Neural-network predictions for materials that may not exist (not calculations)

Q: What does ML-r²SCAN+rVV10 give for melt-quenched amorphous (GeO2)0.456(MgO)0.356(B2O3)0.111(SiO2)0.078 (remark: a learned potential made the glass)?
A: The volumetric mass density is 3.49 g/cm^3.

Task: estimate the ML-r²SCAN+rVV10 result for melt-quenched amorphous Hf0.56Zr0.33B0.11O1.59N0.24 (remark: a learned potential made the glass).
Answer: volumetric mass density 7.67 g/cm^3

Q: What does ML-r²SCAN+rVV10 give for melt-quenched amorphous Si0.82Y0.18O0.52N0.93 (remark: a learned potential made the glass)?
A: The volumetric mass density is 3.37 g/cm^3.

Q: What does ML-r²SCAN+rVV10 give for amorphous Hf40Ti36Ni24 oxynitride with 42% N (remark: a learned potential made the glass)?
A: The volumetric mass density is 7.24 g/cm^3.

Task: estimate the ML-r²SCAN+rVV10 result for amorphous Ba71Ca29 oxide (remark: a learned potential made the glass).
Answer: volumetric mass density 4.95 g/cm^3

Q: What does ML-r²SCAN+rVV10 give for melt-quenched amorphous (La2O3)0.538(Al2O3)0.171(ZrO2)0.171(SiO2)0.12 (remark: a learned potential made the glass)?
A: The volumetric mass density is 5.51 g/cm^3.

Task: estimate the ML-r²SCAN+rVV10 result for melt-quenched amorphous W21Ta4Ge10Se65 (at.%) (remark: a learned potential made the glass).
Answer: volumetric mass density 6.33 g/cm^3

Q: What does ML-r²SCAN+rVV10 give for melt-quenched amorphous (HfO2)0.521(Al2O3)0.212(TiO2)0.267 (remark: a learned potential made the glass)?
A: The volumetric mass density is 6.46 g/cm^3.